Surrogate-model predictions

ML-estimated r2SCAN+rVV10 gives the TiO2(110) (P4_2/mnm)/NaRhO2(10-14) interface a W_sep of 0.9 J m⁻².

ML-estimated r2SCAN+rVV10 predicts that the hexagonal NbN(10-11)/AlTi4N3(0001) interface has a W_sep of 4 J m⁻².

ML-estimated r2SCAN+rVV10 predicts that the Ba(110)/WO3(010) interface (remark: this method failed a lab check: a work of adhesion's change between two substrates) has a W_sep of 2.7 J m⁻².

ML-estimated r2SCAN+rVV10 predicts that the CsCuO(110)/Tl2PtCl6(111) interface has a W_sep of 0.5 J m⁻².

ML-estimated r2SCAN+rVV10 predicts that I4/mmm TiH2(101) on Pm-3m YAg(100) has a W_sep of 2.2 J m⁻².

ML-estimated r2SCAN+rVV10 gives the TaSi2(10-10)/KZnF3(110) interface (remark: this method failed a lab check: work of separation) a W_sep of 1.2 J m⁻².

ML-estimated r2SCAN+rVV10 predicts that the NaF(100)/Te(10-10) interface has a W_sep of 0.2 J m⁻².

ML-estimated r2SCAN+rVV10 gives the hexagonal La(0001)/LiBr(100) interface (remark: this method failed a lab check: work of separation) a W_sep of 0.4 J m⁻².

ML-estimated r2SCAN+rVV10 gives the AlP(110)/SrZnO2(101) interface a W_sep of 1.3 J m⁻².

ML-estimated r2SCAN+rVV10 gives P63/mmc Dy(10-10) on P6/mmm ScB2(0001) a W_sep of 4.3 J m⁻².

ML-estimated r2SCAN+rVV10 gives the HfB2(0001)/KYS2(10-14) interface (remark: this method failed a lab check: work of separation) a W_sep of 1.5 J m⁻².

ML-estimated r2SCAN+rVV10 predicts that Cmc21 SrBi2Ta2O9(100) on P213 RuGe(100) has a W_sep of 1.4 J m⁻².

ML-estimated r2SCAN+rVV10 gives the ZrTe(10-10)/K2Se3(110) interface (remark: this method failed a lab check: work of separation) a W_sep of 0.3 J m⁻².

ML-estimated r2SCAN+rVV10 predicts that the Sn(110)/AlSb(110) interface (remark: this method failed a lab check: work of separation) has a W_sep of 1 J m⁻².

ML-estimated r2SCAN+rVV10 predicts that the In2S3(001)/KF(100) interface has a W_sep of 0.5 J m⁻².

ML-estimated r2SCAN+rVV10 predicts that the Mg(0001)/SrY2O4(100) interface (remark: this method failed a lab check: work of separation) has a W_sep of 0.6 J m⁻².

ML-estimated r2SCAN+rVV10 gives the AlB2-type YSi2(10-10)/RbAu(100) interface (remark: this method failed a lab check: work of separation) a W_sep of 1.4 J m⁻².

ML-estimated r2SCAN+rVV10 predicts that the TbZn(111)/ZrB2(0001) interface has a W_sep of 3.9 J m⁻².

ML-estimated r2SCAN+rVV10 predicts that the PaAs2(001)/Os(0001) interface has a W_sep of 3.1 J m⁻².

ML-estimated r2SCAN+rVV10 predicts that Fd-3m YNi2(111) on Fm-3m ScSb(100) has a W_sep of 2 J m⁻².

ML-estimated r2SCAN+rVV10 gives the Ti4O5(100)/BaMoO4(101) interface (remark: this method failed a lab check: work of separation) a W_sep of 1.4 J m⁻².

ML-estimated r2SCAN+rVV10 predicts that the Pd3Te2(021)/Ir2Si(001) interface has a W_sep of 2.7 J m⁻².

ML-estimated r2SCAN+rVV10 predicts that P-3m1 Ag2F(10-10) on Ccce AuSn4(110) has a W_sep of 1.3 J m⁻².

ML-estimated r2SCAN+rVV10 predicts that the Ta3Al2C(100)/MgAu(110) interface has a W_sep of 2.6 J m⁻².